Machine-learning estimates, not calculations

Crystal & Case & Method & Remark & Transition level above valence band (+1/0) [eV] \\
\hline
Si & Ag-C pair (Ag$_\text{Si}$–C$_\text{i}$) & surrogate DFT-HSE06 & shallow levels aren't counted & 0.27 \\